Estimated by a model fitted to DFT

## Mn3Ga (001) on top of Au (111)
ML-estimated r2SCAN+rVV10 results
work of separation: 3.3 J/m²

## Li2CN2 (101) on top of monoclinic HfO2 (10-1)
ML-estimated r2SCAN+rVV10 results
work of separation: 1.1 J/m²